Task: estimate the ML-r2SCAN with HSE06 band edges result for interstitial aluminum in AlVO4 (Cmcm) (remark: further charges may be stable).
Answer: trap level E_t − E_v (+1/0) 3.81 eV

Q: What does ML-r2SCAN with HSE06 band edges give for interstitial Se in Zn8Se7Te (F-43m) (remark: further charges may be stable)?
A: The trap level E_t − E_v (+1/0) is 0.28 eV.

Q: What does ML-r2SCAN with HSE06 band edges give for Eu on Cd's site in Cd3ZnS4 (P-43m) (remark: further charges may be stable)?
A: The trap level E_t − E_v (+1/0) is 0.81 eV.

Task: estimate the ML-HSE06 result for Cl on O's site in Sc2O3 (Fddd) (remark: further charges may be stable).
Answer: trap level E_t − E_v (+1/0) 4.85 eV

Q: What does ML-HSE06 give for an antimony monovacancy in K6Li3AlSb4 (P63/mmc) (remark: further charges may be stable)?
A: The trap level E_t − E_v (+1/0) is 1.43 eV.

Task: estimate the ML-r2SCAN with HSE06 band edges result for La on Mg's site in Ba4MgO5 (I4/m) (remark: further charges may be stable).
Answer: trap level E_t − E_v (+1/0) 3.34 eV

Task: estimate the ML-r2SCAN with HSE06 band edges result for a titanium monovacancy in TiGe3O8 (Immm) (remark: further charges may be stable).
Answer: trap level E_t − E_v (+1/0) 1.03 eV

Q: What does ML-HSE06 give for a magnesium-on-cesium substitution in CsSbH2Cl8 (P-1) (remark: further charges may be stable)?
A: The trap level E_t − E_v (+1/0) is 2.35 eV.

Task: estimate the ML-r2SCAN with HSE06 band edges result for a rhenium-on-tungsten substitution in Sr3WO6 (R-3) (remark: further charges may be stable).
Answer: trap level E_t − E_v (+1/0) 3.21 eV

Task: estimate the ML-HSE06 result for interstitial H in GeO2 (P3121) (remark: further charges may be stable).
Answer: trap level E_t − E_v (+1/0) 4.72 eV

Q: What does ML-DD-RSH-CAM give for an aluminum-on-zinc substitution in CdZn3S4 (P-43m) (remark: further charges may be stable)?
A: The trap level E_t − E_v (+1/0) is 3.59 eV.

Task: estimate the ML-DD-RSH-CAM result for interstitial Li in Li6Mo10O33 (P-1) (remark: further charges may be stable).
Answer: trap level E_t − E_v (+1/0) 4.41 eV